Estimated by a model fitted to DFT

The B-on-Hf substitution with one Y atom in place of a host Hf atom as its nearest neighbour in monoclinic HfO2 (P21/c) was studied in ML-predicted HSE06, where its charge-neutral pair binding energy equals 1.6 eV.